Estimates for ideal, clean interfaces

1. K(111) [Im$\bar{3}$m] deposited on V$_3$S(110) [I$\bar{4}$2m]: ML-estimated r2SCAN+rVV10 work per unit area to separate the interface into two free surfaces 0.78 J/m²